| crystal | space group | theory | predicted band gap [eV] |
|---|---|---|---|
| Na<sub>2</sub>PdGa<sub>2</sub>O<sub>6</sub> | Pc | ML-HSE06 | 3.2 |
| Zr3BCl | R-3m | ML-HSE06 | 0.0 |
| Ba<sub>2</sub>Li<sub>6</sub>CaSO<sub>9</sub> | R32 | ML-HSE06 | 4.8 |
| Ba<sub>3</sub>Ga<sub>5</sub>Ge<sub>2</sub>Au<sub>5</sub>Se<sub>15</sub> | Fdd2 | ML-HSE06 | 2.1 |
| GaTi3O6 | Pbam | ML-HSE06 | 1.0 |
| TlMn<sub>2</sub>(BO<sub>3</sub>)F<sub>2</sub> | R32 | ML-HSE06 | 4.0 |
| SrZnSbH | P3m1 | ML-HSE06 | 1.6 |
| AsO(PO<sub>4</sub>) | C2/c | ML-GW (G0W0@r2SCAN) | 6.1 |
| Ge<sub>3</sub>B<sub>2</sub>N<sub>6</sub> | R-3c | ML-HSE06 | 4.2 |
| AgSCAs | R3m | ML-HSE06 | 1.9 |
| NaBi<sub>4</sub>Zn<sub>2</sub>O<sub>4</sub>F<sub>9</sub> | C2/c | ML-HSE06 | 4.8 |
| Sn<sub>3</sub>Hg<sub>4</sub>Si<sub>4</sub>Sc<sub>4</sub>O<sub>21</sub> | Pc | ML-G0W0 with spin-orbit coupling | 3.1 |
| TlCoGeSeS<sub>3</sub> | P-1 | ML-HSE06 | 1.8 |
| La3BiS2 | Immm | ML-HSE06 | 0.0 |
| Sn<sub>2</sub>GeTe<sub>3</sub> | P-3m1 | ML-GW (G0W0@r2SCAN) | 0.3 |
| Cr7ReN16 | P-6m2 | ML-HSE06 | 0.0 |